Surrogate-model predictions

orthorhombic NiGe(001)/orthorhombic ThS₂(001) junction
functional: ML-estimated r²SCAN+rVV10
remark: this method failed a lab check: work of separation
work per unit area to separate the interface into two free surfaces: 1.11 J m-2

monoclinic Ta₂Se₃(101̄)/cubic YZn(110) junction
functional: ML-estimated r²SCAN+rVV10
work per unit area to separate the interface into two free surfaces: 1.68 J m-2

R-3m PtCoO2(0001) on P6/mmm SrAg5(11-21)
functional: ML-estimated r²SCAN+rVV10
work per unit area to separate the interface into two free surfaces: 3.57 J m-2

orthorhombic SrHfO₃(101)/monoclinic Al₂O₃(100) junction
functional: ML-estimated r²SCAN+rVV10
work per unit area to separate the interface into two free surfaces: 1.82 J m-2

Be(0001) on HfO2(101) (tetragonal zirconia structure)
functional: ML-estimated r²SCAN+rVV10
remark: this method failed a lab check: a work of adhesion's change between two substrates
reversible work per unit area to separate the interface into two free surfaces: 1.19 J m-2

film of CuAu(101) on NiSi(210)
functional: ML-estimated r²SCAN+rVV10
remark: this method has passed no lab check, and failed one on pairs that react
reversible work per unit area to separate the interface into two free surfaces: 2.61 J m-2

hexagonal Zr₅Si₃(0001)/SnSe(100) (Pnma) junction
functional: ML-estimated r²SCAN+rVV10
remark: this method failed a lab check: work of separation
work per unit area to separate the interface into two free surfaces: 2.05 J m-2

tetragonal TiAl(101)/L12 Ni₃Si(100) junction
functional: ML-estimated r²SCAN+rVV10
work per unit area to separate the interface into two free surfaces: 5.22 J m-2